Surrogate-model predictions

- diamond cubic Si in Fd-3m, substitutional aluminum impurity paired with a substitutional palladium impurity: surrogate hybrid DFT (HSE06) complex binding energy for Al_Si⁻ + Pd_Si⁰ -> (Al_Si-Pd_Si)⁻ (isolated defects minus complex) 0.58 eV
- 4H-SiC, carbon-site beryllium paired with carbon-site oxygen: estimated hybrid DFT (HSE06) complex binding energy for Be_C²⁻ + O_C⁺ -> (Be_C-O_C)⁻ (isolated defects minus complex) 1.52 eV
- HfO2 in Pca21, hafnium-site calcium paired with hafnium-site tungsten: ML-estimated hybrid DFT (HSE06) complex binding energy for Ca_Hf²⁻ + W_Hf³⁻ -> (Ca_Hf-W_Hf)⁵⁻ (isolated defects minus complex) -0.73 eV
- alpha-quartz SiO2 in P3221, oxygen-site gallium paired with silicon-site antimony: ML-predicted hybrid DFT (HSE06) complex binding energy for Ga_O³⁺ + Sb_Si⁺ -> (Ga_O-Sb_Si)⁴⁺ (isolated defects minus complex) -0.39 eV
- monoclinic ZrO2 in P21/c, Y on Zr's site next to interstitial O: ML-predicted hybrid DFT (HSE06) complex binding energy for Y_Zr⁰ + O_i²⁺ -> (Y_Zr-O_i)²⁺ (isolated defects minus complex) 0.77 eV
- α-Al2O3 in R-3c, Zn on Al's site next to interstitial Na: ML-hybrid DFT (HSE06) complex binding energy for Zn_Al⁰ + Na_i⁺ -> (Zn_Al-Na_i)⁺ (isolated defects minus complex) 0.3 eV
- Ge-I, substitutional boron impurity paired with a vanadium interstitial: ML-predicted hybrid DFT (HSE06) complex binding energy for neutral defects (isolated defects minus complex) 1.11 eV
- zinc-blende InP in F-43m, indium-site germanium paired with a nickel interstitial: ML-hybrid DFT (HSE06) complex binding energy for Ge_In⁺ + Ni_i⁺ -> (Ge_In-Ni_i)²⁺ (isolated defects minus complex) -0.28 eV
- β-Ga2O3 in C2/m, As on O's site next to Li on Ga's site: ML-estimated hybrid DFT (HSE06) complex binding energy for neutral defects (isolated defects minus complex) 3.7 eV